Estimates from a network trained on simulations (not calculations).

We ran ML-HSE06 + spin-orbit coupling on MgS0.4375Te0.5625/ZnSe0.1875Te0.8125 on InAs0.9375Sb0.0625(110) (remark: this method failed a lab check) and found that its electron barrier from the first layer into the second is -0.2 eV. When F-43m ZnTe(110) on Fm-3m SnF3(100) is calculated with ML-r2SCAN+rVV10 with HSE06 band edges, the valence offset (film less substrate) is 2.6 eV. We ran ML-r2SCAN+U on triclinic Mn2V2O7 (manganese(II) pyrovanadate) in No. 2 and found that its bulk modulus is 89 GPa. When cubic GaRhZnAl intermetallic in No. 216 is calculated with ML-r2SCAN meta-GGA, the predicted band gap is 0.0 eV. We ran ML-r2SCAN meta-GGA on largely disordered ZnNi on amorphous HfO2 with 7 O/nm² between them (remark: a learned potential made the glass; this method failed a lab check) and found that its effective work function is 5.0 eV. We ran ML-r2SCAN meta-GGA on the (201) surface of tetragonal holmium magnesium silicide Ho2MgSi2 in No. 127 and found that its surface energy is 1.4 J/m². When glassy PbPt (atomic ratio Pb:Pt = 58:42) is calculated with ML-r2SCAN meta-GGA (remark: a learned potential made the glass; the modulus is about 15% above a fully relaxed glass's), the Young's modulus is 42 GPa. When Sr migration by the vacancy mechanism in SrBi2Nb2O9 in Cmc21 (charge: 2, path: the easiest) is calculated with ML-r2SCAN on a learned potential's paths, the migration barrier is 3.9 eV.